Estimated by a model fitted to DFT

At the ML-predicted r²SCAN+rVV10 level, V$_2$GaC(0001) [P6$_3$/mmc] grown on Mo$_3$Ga(100) [Pm-3n] shows a work of separation of 5.16 J/m².
At the ML-predicted r²SCAN+rVV10 level, indium bismuthide (001) [P4/nmm] grown on palladium ditelluride (0001) [P-3m1] shows a work of separation of 0.47 J/m².
According to ML-predicted r²SCAN+rVV10, P213 RhSi(111) on Pm-3n V3Sb(111) has a work of separation of 4.98 J/m².
At the ML-predicted r²SCAN+rVV10 level, barium zirconate (100) [Pm-3m] grown on zinc selenide (110) [F-43m] shows a work of separation of 0.63 J/m².